Estimates, from a fitted model

For each compound: ML-estimated bandgap [eV]; ML-estimated highest phonon frequency [cm⁻¹]; ML-estimated static dielectric constant
Mg₀.₆Mn₀.₄GeN₂ [Pna2₁, #33]: 2.93, 823, 10.1
CsZn₀.₀₅Cd₃.₉₅Ga₅S₁₂: 3.09, 398, 9.3
PbRb₄I₆: 3.24, 110, 7.1
In0.85Ga0.15As0.68Sb0.32: 0.29, 235, 15.7
FeCr0.3V0.7TeO6 [P-31c]: 2.19, 906, 15.3
CeHf0.4Zr0.6S4: 1.36, 373, 23.9
HgTm₃H₁₁: 2.47, 1608, 15.6
Tb₄TiTe₀.₈Se₃.₂O₄: 0.26, 572, 25.4